Machine-learning estimates, not calculations

Calculations on I41/amd ZrSiO4(110) on Pnma GaO2H(100) with ML-estimated r2SCAN+rVV10 yield a work of separation of 1.24 J/m².

Calculations on orthorhombic ScGe2 (010)/tetragonal CoPt (001) with ML-estimated r2SCAN+rVV10 yield a work of separation of 4.54 J/m².

With ML-estimated r2SCAN+rVV10, we obtain for tetragonal V3B2 (201)/monoclinic CuAl (001) a work of separation of 3.67 J/m².

With ML-estimated r2SCAN+rVV10, we obtain for Sn (100)/ZnF2 (110) (remark: this method failed a lab check: a work of adhesion's change between two substrates) a work of separation of 0.43 J/m².

Calculations on hexagonal TaB2 (10-11)/tetragonal MoSi2 (101) with ML-estimated r2SCAN+rVV10 yield a work of separation of 3.78 J/m².

With ML-estimated r2SCAN+rVV10, we obtain for cubic Ca3SnO (110)/orthorhombic Si2CN4 (100) a work of separation of 1.51 J/m².

With ML-estimated r2SCAN+rVV10, we obtain for P63/mmc NbSe2(0001) on P63/mmc SrCuAs(10-10) (remark: this method failed a lab check: work of separation) a work of separation of 0.81 J/m².

With ML-estimated r2SCAN+rVV10, we obtain for cubic TaN (100)/tetragonal W2B (001) a work of separation of 4.17 J/m².

Calculations on cubic LuPd (110)/hexagonal C (0001) with ML-estimated r2SCAN+rVV10 yield a work of separation of 0.88 J/m².

With ML-estimated r2SCAN+rVV10, we obtain for cubic AuZn (111)/hexagonal NiSb (10-11) a work of separation of 2.37 J/m².

With ML-estimated r2SCAN+rVV10, we obtain for Pb (111)/MoSi2 (110) (remark: this method has passed no lab check, and failed one on pairs that react) a work of separation of 1.45 J/m².

With ML-estimated r2SCAN+rVV10, we obtain for tetragonal Mo5Si3 (110)/hexagonal Zr5Si3 (10-10) a work of separation of 3.92 J/m².

With ML-estimated r2SCAN+rVV10, we obtain for Fd-3m LaRu2(100) on C2/c Bi2Se3O10(100) (remark: this method failed a lab check: work of separation) a work of separation of 4.71 J/m².

Calculations on cubic LaRu2 (100)/cubic SrPd2 (100) with ML-estimated r2SCAN+rVV10 yield a work of separation of 3.17 J/m².

Calculations on Im-3m V(110) on Cmcm AgCuS(010) with ML-estimated r2SCAN+rVV10 (remark: this method failed a lab check: work of separation) yield a work of separation of 3.53 J/m².

With ML-estimated r2SCAN+rVV10, we obtain for I4/mmm Pt2Si(112) on P63/mmc MoS2(0001) (remark: this method failed a lab check: work of separation) a work of separation of 0.69 J/m².

Calculations on monoclinic Bi2O3 (10-1)/tetragonal BaMoO4 (112) with ML-estimated r2SCAN+rVV10 yield a work of separation of 0.44 J/m².

Calculations on α2-Ti3Al (10-10)/tetragonal Cu2HgSiTe4 (110) with ML-estimated r2SCAN+rVV10 (remark: this method failed a lab check: work of separation) yield a work of separation of 2.92 J/m².

With ML-estimated r2SCAN+rVV10, we obtain for orthorhombic Nb2C (201)/rhombohedral MoB2 (10-11) a work of separation of 5.51 J/m².

With ML-estimated r2SCAN+rVV10, we obtain for P-6m2 WC(10-11) on P42/mnm IrO2(110) a work of separation of 3.67 J/m².

With ML-estimated r2SCAN+rVV10, we obtain for Fm-3m Mg2Si(110) on P4mm PbTiO3(100) a work of separation of 1.31 J/m².

Calculations on hexagonal Mo2GaC (0001)/fluorite-type NiSi2 (110) with ML-estimated r2SCAN+rVV10 yield a work of separation of 4.39 J/m².

With ML-estimated r2SCAN+rVV10, we obtain for tetragonal Ta2Se (001)/cubic ScSb (100) a work of separation of 0.41 J/m².

Calculations on Os(0001) on MgF2(101) (rutile structure) with ML-estimated r2SCAN+rVV10 (remark: this method failed a lab check: a work of adhesion's change between two substrates) yield a work of separation of 0.71 J/m².